# Machine-learning estimates for known or invented materials (not first-principles results)

We ran ML-r2SCAN on Ca8Sc3Ga3Au2 (P4/mmm) and found that its root-mean-square Fermi velocity is 2.9 ×10⁵ m/s. When Mg3IrO6 (R-3) is calculated with ML-r2SCAN, the hole effective mass in the ab plane is 5 m_e. When barium tetrafluoridobromate(III) (I422) is calculated with ML-r2SCAN, the vib. free energy (200 K) is 18 meV/atom. When antisite Nd on the Sc sublattice in Nd3Gd2ScO9 (Pnma) (at the chemical potential limit most favorable to the defect) is calculated with ML-r2SCAN with HSE06 band edges (remark: further charges may be stable), the energy of formation for net charge +1 with the electron chemical potential at the VBM is 0.2 eV. When Ti7B6 (R-3m) is calculated with ML-r2SCAN, the crystal density is 4.5 g/cc. When NaBe4P3 (Cmcm) is calculated with ML-r2SCAN with spin–orbit coupling, the conduction-band spin-splitting coefficient α is 0.000 eV Å. When Ca4SmTh3Bi8 (R-3m) is calculated with ML-r2SCAN (remark: 4f moments left out), the magnetic moment per atom is 0.00 μB per atom. We ran ML-r2SCAN+rVV10 on KH8C10N7O5 (I-4c2) and found that its cohesive energy including spin-orbit coupling is 4.9 eV atom⁻¹.